Rough figures, taken from calculations and perturbed at random

Formula; Space group; System; Functional; Remark; Result
diamond cubic Si; Fd-3m; complex of Zn on the Si site and Zn at a Si site; approximate HSE06; -; transition level above valence band (+1/0) 0.42 eV
monoclinic ZrO2; -; substitutional aluminum on the zirconium sublattice paired with silicon replacing a zirconium atom; approximate HSE06; "the host may rearrange around Al_Zr–Si_Zr(+1); the host may rearrange around Al_Zr–Si_Zr(+2)"; transition level below conduction band (+2/+1) 4.83 eV
α-Al2O3; R-3c; Ga in place of one Al atom next to substitutional N on the O sublattice; approximate HSE06; -; energy released by the reaction Ga_Al(0) + N_O(+3) → Ga_Al–N_O(+3) 0.19 eV
w-AlN; -; Ca on Al's site next to Si on Al's site; approximate HSE06; -; charge-conserving binding energy for Ca_Al(+1) + Si_Al(+1) → Ca_Al–Si_Al(+2) -0.47 eV
wurtzite ZnO; -; Li on Zn's site next to Sn on Zn's site; approximate HSE06; Li_Zn probably holds its hole too weakly here; equilibrium binding energy at mid-gap 1.23 eV
monoclinic HfO2; -; Si-on-Hf substitution in the first coordination shell of N at a site normally held by O; approximate HSE06; "N_O–Si_Hf(+5) can rearrange into a lower defect; N_O–Si_Hf(+4) has rearranged away from the named sites"; transition level above valence band (+5/+4) 0.24 eV
4H-SiC; -; Ga on Si's site next to Sc on Si's site; approximate HSE06; -; binding energy (positive if they attract) (Ga_Si(-1) + Sc_Si(-1) → Ga_Si–Sc_Si(-2)) -0.13 eV
bulk 2H-MoS2; -; O_S-Re_Mo complex; approximate HSE06; the donor level of Re_Mo is probably too deep; complex binding energy, O_S(0) + Re_Mo(0) → O_S–Re_Mo(0) 0.04 eV
A-type La2O3; -; Al_La-N_O complex; approximate HSE06; "the host may rearrange around Al_La–N_O(+7); Al_La–N_O(+7) may not be converged; Al_La–N_O(+5) may not be converged"; +7/+5 level relative to the VBM 0.3 eV
alpha-Ge; -; O interstitial beside Al replacing a Ge atom; approximate HSE06; -; fixed-charge binding energy (q = -1) 0.72 eV
α-quartz SiO2; -; nearest-neighbour configuration of C on the Si sublattice and one S atom in place of a host O atom; approximate HSE06; "C_Si–S_O(-2) can rearrange into a lower defect; some electrons of C_Si–S_O(-2) may be the host's own; C_Si–S_O can rearrange into a lower defect; the host may rearrange around C_Si–S_O(-2)"; -1/-2 charge-state transition energy above the VBM 7.86 eV
diamond; -; Mg on C's site next to Si on C's site; approximate HSE06; -; reaction energy gain for Mg_C(0) + Si_C(0) → Mg_C–Si_C(0) 2.82 eV